These calculated values have been blurred a little, so none is exact.

With exchange and correlation described by approximate DFT-HSE06, the binding energy (positive if they attract) (between neutral defects) for a carbon-site vacancy paired with a vanadium dopant on a silicon site in 4H-SiC is about 2.28 eV.
We consider Fe on Ti's site next to a vacancy of O in tetragonal SrTiO3 (I4/mcm) (remark: sensitive to the host's soft mode; the perfect host can distort, which the reference lacks), for which the approximate DFT-HSE06 binding energy (positive if they attract) (between neutral defects) is about 3.3 eV.
In the approximate DFT-HSE06 description of Se on P's site next to Si on In's site in zinc-blende InP (F-43m), the binding energy (positive if they attract) (between neutral defects) is about -0.6 eV.
Entry for In on Ga's site next to interstitial Li in zinc-blende GaAs (F-43m): approximate DFT-HSE06 binding energy (positive if they attract) (between neutral defects) = about -0.32 eV.
We consider an oxygen-site vacancy paired with an oxygen-site vacancy (VO–VO) in alpha-quartz SiO<sub>2</sub> (No. 154), for which the approximate DFT-HSE06 binding energy (positive if they attract) (between neutral defects) is 0.2 eV.
In approximate DFT-HSE06, the binding energy (positive if they attract) (between neutral defects) associated with Mg on Ti's site next to Nb on Ti's site in rutile TiO2 (P42/mnm) (remark: sensitive to the host's soft mode) is about 2.41 eV.
The approximate DFT-HSE06 number for the binding energy (positive if they attract) (between neutral defects) of a magnesium dopant on a hafnium site paired with a magnesium dopant on a hafnium site (MgHf–MgHf) in ordered Hf<sub>0.5</sub>Zr<sub>0.5</sub>O<sub>2</sub> (No. 7, compositionally ordered alloy) (remark: the host may rearrange around Mg_Hf–Mg_Hf(0); the host may rearrange around Mg_Hf(0)) is 2.0 eV.
The binding energy (positive if they attract) (between neutral defects) that approximate DFT-HSE06 assigns to a sulfur dopant on a nitrogen site paired with an oxygen dopant on a nitrogen site (SN–ON) in BN (No. 216) is about 1.75 eV.
For the binding energy (positive if they attract) (between neutral defects) of a hydrogen interstitial defect paired with a germanium dopant on an aluminum site (H<sub>i</sub>–Ge<sub>Al</sub>) in wurtzite AlN (No. 186), approximate DFT-HSE06 yields about 3.2 eV.
